C4H18Br2CuN10O2 (space group P63, no. 173); ML-HSE; estimated band gap 3.3 eV
Cs2Mo9S11 (space group R-3c, no. 167); ML-HSE; estimated band gap 0.0 eV
Sr9Si6AgAu2 (space group P21/c, no. 14); ML-HSE; estimated band gap 0.0 eV
TiSnO4 (space group I41md), V on Sn's site; ML-HSE (remark: further charges may be stable); transition level above valence band (0/-1) 2.3 eV
Li3BaTcN3 (space group R-3, no. 148), Be_Tc; ML-r2SCAN with HSE06 band edges (remark: further charges may be stable); transition level above valence band (0/-1) 0.6 eV
Ca2Cd(CO3)3 (space group P1, no. 1), calculated at 300 K; ML-r²SCAN; isotopically pure lattice thermal conductivity 1.5 W/(m K)
CaBi2–3C-SiC(100) interface; ML-r2SCAN with HSE06 band edges (remark: this method failed a lab check); electron barrier 0.3 eV
ML SnSe2 on a Ti2CCl2 electrode; ML-r2SCAN+rVV10; unrelaxed work of separation 0.2 J/m²
Pt2Y (space group P63/mmc); ML-r²SCAN; formation energy -1.1 eV/atom
AcBr3 (space group P63/m, no. 176); ML-r2SCAN+rVV10; bulk modulus 31 GPa
Cu2BeSnS4 (space group Pmn21, no. 31); ML-r²SCAN; estimated band gap 0.5 eV
Cu2MgSiSeS3 (space group Cm, no. 8), H_i; ML-r2SCAN with HSE06 band edges (remark: further charges may be stable); transition level above valence band (0/-1) 1.3 eV
GaN/Nb0.6Ta0.4O2.5 interface; ML-r2SCAN with hybrid band edges (remark: a learned potential made the glass; this method failed a lab check); electron barrier 0.9 eV
(102) Rh3Ba surface (space group Pmmn, no. 59); ML-RPBE; adsorption energy of H by RPBE -0.6 eV
NASICON-type KZr2(PO4)3, N_O, at the defect's most favorable μ limit; ML-r2SCAN+rVV10 with HSE06 band edges (remark: further charges may be stable); formation energy with Fermi level in mid gap 1.8 eV
Sc6As2S (space group C2/m, no. 12); ML-r²SCAN; formation energy -1.2 eV/atom
AlMo5O9 (space group P-3), (0001) surface, from the bulk band edges; ML-HSE; ionization potential 5.0 eV
Co5OS4 (space group I-4m2, no. 119), V_S, at the defect's most favorable μ limit; ML-r2SCAN with HSE06 band edges (remark: further charges may be stable); formation energy with Fermi level in mid gap 2.1 eV
Ba2GaNbO6 (space group P63/mmc, no. 194); ML-r²SCAN; electron effective mass 1.5 m_e
TaHf on amorphous HfO2; ML-r²SCAN (remark: a learned potential made the glass; this method failed a lab check); effective work function 3.6 eV
Ba6SrCaSi4 (space group P1, no. 1); ML-r²SCAN; electron effective mass 0.4 m_e
Tl2Nb4O11 (space group R-3c, no. 167), V_Tl^{0}, under thallium-rich conditions; ML-r²SCAN; formation energy 2.0 eV
(10-10) NaSn3Al8 surface (space group P3m1, no. 156); ML-RPBE; adsorption energy of H by RPBE 0.0 eV
glassy Sb33Ge18S22Se27; ML-r2SCAN+rVV10 (remark: a learned potential made the glass); Young's modulus 24 GPa
ML PdS2 on a Sc(0001) electrode; ML-r2SCAN+rVV10; unrelaxed work of separation 6.8 J/m²
Co(0001) on SiO2(111) (α-cristobalite structure); ML-r2SCAN+rVV10 with HSE06 band edges; electron barrier 4.7 eV
Bi2Ge2O7 (space group Amm2); ML-HSE; electronic permittivity 4.2
CdIBr (space group Pnma); ML-HSE; electronic permittivity 4.3
TaSbO5 (space group Pnma, no. 62); ML-HSE; estimated band gap 4.2 eV
Ti(0001) on Li3PO4(010) (lithiophosphate structure); ML-r2SCAN+rVV10 with HSE06 band edges; electron barrier 3.0 eV
HfZrO4(001) (P21) [ferroelectric hafnia (100)]/Pr2O3(0001) (P-3m1) interface; ML-r2SCAN+rVV10 with HSE06 band edges (remark: 4f levels left out); valence offset (film less substrate) -0.7 eV
KMgH3(110) (Pm-3m)/BaHBr(001) (P4/nmm) stack; ML-r2SCAN+rVV10 (remark: this method failed a lab check); work of separation 0.4 J/m²